Compound, Theory, Remark, ΔEf [eV atom⁻¹]
glassy Ge18Te6Se76 (at.%), ML-r2SCAN+rVV10, a learned potential made the glass, -0.07
melt-quenched amorphous W73Y17Mo10 (at.%), ML-r2SCAN, a learned potential made the glass, 0.47